Rough figures, taken from calculations and perturbed at random

{"formula": "zinc-blende GaP", "case": "0 state of N atom at an interstitial site, unpaired electrons: 1", "xc": "approximate r2SCAN", "long-range migration barrier (in all three dimensions) [eV]": 1.9}